Surrogate-model predictions for known or invented materials.

Crystal & Method & Remark & n-type barrier height [eV] \\
\hline
Ti2Ga3 on ZnO(0001) & ML-r2SCAN with HSE06 band edges & this method failed a lab check & -0.9 \\
Ni$_{2}$In$_{3}$/c-BN(110) interface & ML-r2SCAN with HSE06 band edges & this method failed a lab check & 2.4 \\